Estimates for ideal, clean interfaces

At the ML-predicted r2SCAN+rVV10 level, P6/mmm ScB2(11-20) on C2/c Y2MoO6(100) (remark: this method failed a lab check: work of separation) shows a work of separation of 2.5 J/m^2. At the ML-predicted r2SCAN+rVV10 level, Pt₂Ge₃(100) [Pnma] grown on LaPd₃(111) [Pm-3m] shows a work of separation of 2.6 J/m^2.